Estimated by a model fitted to DFT

| Crystal | Case | Theory | Binding energy (positive if they attract) (Ca_Hf(-2) + F_O(-1) → Ca_Hf–F_O(-3)) [eV] |
|---|---|---|---|
| polar orthorhombic HfO2 | Ca on Hf's site next to F on O's site | ML-estimated HSE06 | 0.32 |